These calculated values have been blurred a little, so none is exact.

Turning to La on Zr's site next to N on O's site in ZrSiO4 (I41/amd) (remark: La_Zr–N_O(+3) may not be converged; the host may rearrange around La_Zr–N_O(+3)), the approximate PBE0 (+/3+) transition level above the valence band amounts to 1.5 eV.
For Ca substituting for Al neighboring Si substituting for Al in aluminium nitride, the (0/+) donor level above the valence band at the approximate PBE0 level of theory is 1.54 eV.
Based on approximate HSE06 hybrid DFT, the (-/+) transition level above the valence band for Ag substituting for Cd neighboring a Te vacancy in cadmium(II) telluride is estimated at 1.38 eV.
The approximate PBE0 value of the (5-/3-) transition level above the valence band for F substituting for O neighboring a Hf vacancy in zircon-type hafnium(IV) silicate (remark: F_O–v_Hf(-5) has rearranged away from the named sites; the host may rearrange around F_O–v_Hf(-5); F_O–v_Hf(-5) may not be converged) is 7.1 eV.
We report the approximate HSE06 hybrid DFT (2-/-) double acceptor level above the valence band for N substituting for P neighboring a Ga vacancy in gallium monophosphide (remark: N_P–v_Ga can rearrange into a lower defect) as 1.15 eV.
Evaluating the (-/0) acceptor level above the valence band for Sc on Hf's site next to a vacancy of O in HfZrO4 (Pc, an ordered alloy) with approximate r2SCAN meta-GGA gives 3.57 eV.
For the (0/+) donor level above the valence band of Ga substituting for Al neighboring a N vacancy in aluminium nitride, approximate PBE0 yields 4.6 eV.
The value we adopt for the approximate PBE0 (0/+) donor level above the valence band of Ag substituting for Zn neighboring Sn substituting for Zn in zinc monoxide (remark: at or just beyond a band edge in HSE06) is 3.6 eV.
